Approximate values from a learned model for possibly hypothetical materials (not first-principles results)

formula & symmetry & method & remark & pressure derivative of the band gap [meV/GPa] \\
\hline
Na$_{3}$BeAlSi$_{2}$O$_{8}$ & P2$_{1}$2$_{1}$2 & ML-r²SCAN & - & 59 \\
C$_{8}$H$_{8}$N$_{6}$LaS$_{2}$ & P2$_{1}$/c & ML-r2SCAN+rVV10 & - & 4 \\
rubidium magnesium bromide Rb$_{3}$MgBr$_{5}$ & I4/mcm & ML-r2SCAN+rVV10 & - & 129 \\
In2TeS5 & P3m1 & ML-r2SCAN+rVV10 & - & -30 \\
Y4Si3S12 & R3c & ML-r²SCAN & - & -3 \\
Tl8H7CoNO5 & P-1 & ML-r2SCAN+rVV10 & - & -88 \\
C20H18CdSe2O10 & P-1 & ML-r2SCAN+rVV10 & - & -91 \\
strontium magnesium copper antimonide Sr$_{3}$Mg$_{2}$Cu$_{2}$Sb$_{4}$ & P-3m1 & ML-r2SCAN+rVV10 & - & -23 \\
GaCu2TbSr2O7 & Ima2 & ML-r²SCAN & 4f levels left out & 2 \\
copper hafnium sulfide Cu$_{4}$Hf$_{7}$S$_{16}$ & R3m & ML-r²SCAN & - & -37 \\
KH$_{2}$N$_{15}$F$_{6}$ & P-1 & ML-r2SCAN+rVV10 & - & -32 \\
bismuth aluminum sulfide BiAlS & C2/m & ML-r2SCAN+rVV10 & - & -143 \\